crystal & symmetry & system & theory & remark & result \\
\hline
GaAs$_{0.9375}$P$_{0.0625}$/In$_{0.1875}$Al$_{0.75}$Ga$_{0.0625}$As on GaAs(001) & - & - & ML-HSE06+SOC & this method failed a lab check & conduction band offset ΔE$_c$ (positive if lower in GaAs$_{0.9375}$P$_{0.0625}$) 0.1 eV \\
ordered Na$_{0.5}$Li$_{0.5}$YCd$_2$S$_4$ & Pc, no. 7 & - & ML-DFT (r2SCAN) & - & ε$_s$ 11 \\
Co1 Hf1 La2 O6 & P2$_1$/c, no. 14 & neutral O monovacancy (V$_\text{O}$), under oxygen-rich conditions & ML-r²SCAN+U & - & formation energy E$_f$ 6.5 eV \\
Co1 Mn2 Si2 & Immm, no. 71 & - & ML-DFT (r2SCAN) & - & resistivity ρ at 300 K 39 μΩ-cm \\
KTbS2 & R-3m & S vacancy & ML-hybrid DFT (HSE06) & further charges may be stable; 4f levels left out & (0/+) charge transition level above the VBM 2.9 eV \\
Ir (001)/BeAl$_2$O$_4$ (101) (olivine structure) & - & - & ML-r²SCAN+rVV10 with HSE06 band edges & - & φ$_{Bn}$ 4.9 eV \\
Co2 Li2 Ni1 O5 & C2/c, no. 15 & - & ML-DFT (r2SCAN) & - & bulk modulus K 175 GPa \\
amorphous silicon-boron-carbon (25 at.% Si, 10 at.% B and 65 at.% C, density 2.629 g/cm³) & - & - & ML-r²SCAN+rVV10 & a learned potential made the glass & Young's modulus 264 GPa \\
P2 Ra2 S6 & P$\bar{3}$m1, no. 164 & - & ML-r²SCAN+rVV10 & - & shear modulus G 15 GPa \\
a-SiO$_2$/(Sm,Lu)O$_x$/a-HfO$_2$ (Sm:Lu = 75:25 in the interlayer) & - & - & ML-DFT (r2SCAN) & a learned potential made the glass; this method failed a lab check; the HfO2 is largely crystalline & ΔVt -0.43 V \\
LaOS (110) covered by Ga$_4$GeO$_8$ (001) & - & - & ML-r²SCAN+rVV10 with HSE06 band edges & - & valence band offset ΔE$_v$ (positive if lower in LaOS) -3.9 eV \\
Al1 Li1 O2 & P2$_1$, no. 4 & - & ML-DFT (r2SCAN) & without LO-TO splitting & highest Γ-point phonon frequency 867 cm⁻¹ \\
PdSb2TeSe3 & R-3m & - & ML-r²SCAN+rVV10 & - & bulk modulus K 44 GPa \\
In$_{0.5625}$Al$_{0.4375}$As/GaAs$_{0.75}$Sb$_{0.25}$ on InP(001) & - & - & ML-HSE06+SOC & this method failed a lab check & conduction band offset ΔE$_c$ (positive if lower in In$_{0.5625}$Al$_{0.4375}$As) -0.2 eV \\
As1 O4 Sb1 & I4$_1$/a, no. 88 & neutral O monovacancy (V$_\text{O}$), under oxygen-rich conditions & ML-DFT (r2SCAN) & - & formation energy E$_f$ 1.7 eV \\
amorphous Ni54Te36Ta10 & - & - & ML-DFT (r2SCAN) & a learned potential made the glass & density 8.4 g cm⁻³ \\
Ba3 Cu2 In9 Zn4 & Pm, no. 6 & - & ML-hybrid DFT (HSE06) & - & predicted electronic band gap 0.0 eV \\
CaHf/a-HfO$_2$ gate stack, with 2 O/nm² at the interface & - & - & ML-DFT (r2SCAN) & a learned potential made the glass & rigid work of separation 3.3 J m⁻² \\
Cd2 O6 Pa1 Sc1 & R3, no. 146 & - & ML-r²SCANh & - & predicted electronic band gap 4.1 eV \\
Dy2 O1 Y2(111) surface & C2/m, no. 12 & - & ML-r²SCAN+rVV10 & - & specific surface energy 1.2 J m⁻² \\
Ge2 O7 Sr1 Zr1 & P2$_1$/c, no. 14 & - & ML-r²SCAN+rVV10 & - & electron band mass 0.5 mₑ \\
Pm-3m Ca3BiN(110) on R-3c LaAlO3(11-20) & - & - & ML-r²SCAN+rVV10 with HSE06 band edges & - & valence band offset ΔE$_v$ (positive if lower in LaAlO$_3$) 4.9 eV \\
Ag3 P1 S4 & I$\bar{4}$2m, no. 121 & P_Ag + Ag_P antisite pair, charge: 0 & ML-DFT (r2SCAN) & - & total energy change on exchanging the positions of two nearby atoms 2.8 eV \\
Au3 Ca8 Ru4 Zn9 & R$\bar{3}$m, no. 166 & - & ML-DFT (r2SCAN) & - & bulk modulus K 70 GPa \\